Estimates, from a fitted model

Columns: ML-estimated compression modulus [GPa]; ML-estimated Debye temperature θ_D [K]; ML-estimated volume per atom [Å³]
V4.9Ba0.1S4 = 100 446 14.78
Mg3Fe2Ge3O12 = 160 631 10.48
Al0.56Ru0.24Co6.32W0.88 = 220 450 11.62
Tm2Te2O7 = 90 309 14.40
SnSi3S4 = 35 284 21.9
B0.9C0.1 = 220 1349 7.48
La2Y6CdIn2S16 = 74 286 23.0
P63 Fe(ClO3)3 = 24 268 14.65
SmSbSi = 79 302 23.9
La2SrPbO6 = 120 344 15.62
CsEuFe4Sb4 = 39 206 24.5
CdSbPd = 90 219 21.1
TaPd = 210 293 16.09
SrY2In2O7 = 150 454 13.66
Ni1.98Cu0.02Cr3O = 180 457 11.31
LiIrI4 = 19 132 31.6
Li0.97Na0.03CaN = 73 555 14.49
TiNb2 = 150 246 17.87
C2/c Na2Sb2WO9 = 90 400 12.57
V4As = 180 480 13.64
antifluorite Be2Si = 100 954 11.67
TmMgTiN = 100 400 16.64
FeCoNiCl = 80 286 14.44
KEuCo4P4 = 62 313 16.60
BaFe(CO3)2 = 72 367 12.50
F0.94I0.06Rb = 26 216 24.2
PrZr4Si12 = 120 540 17.00
Tb3HO4 = 130 391 13.30
PF = 11 210 17.83
S0.1Se12.9N2 = 16 151 26.2
Sn0.8Si0.2 = 54 232 30.2
ZrAsS = 110 387 18.64